BaRu$_2$Sb$_2$(100) surface (space group No. 139) by ML-r²SCAN+rVV10 → E$_{surf}$ 1.15 J/m^2
CsNd$_3$Te$_4$(11$\bar{2}$2) surface (space group No. 194) by ML-r²SCAN+rVV10 → E$_{surf}$ 0.59 J/m^2
Ni$_{13}$V$_2$(221) surface (space group No. 136) by ML-r2SCAN → E$_{surf}$ 2.44 J/m^2
Be$_2$Al$_2$O$_5$(010) surface (space group No. 8) by ML-r2SCAN → E$_{surf}$ 1.73 J/m^2